Estimated by a model fitted to DFT

ML-estimated r2SCAN+rVV10 gives monoclinic Pd5B2(100) deposited on hexagonal Cd(0001) a work of separation of 2.6 J/m².
ML-estimated r2SCAN+rVV10 predicts that cubic YNiBi(110) deposited on cubic LiBr(100) has a work of separation of 0.5 J/m².
ML-estimated r2SCAN+rVV10 predicts that Fm-3m LaSb(100) on P-6m2 MoP(10-10) has a work of separation of 1.5 J/m².
ML-estimated r2SCAN+rVV10 predicts that cubic MgAu(110) deposited on tetragonal Ta3B2(100) has a work of separation of 2.8 J/m².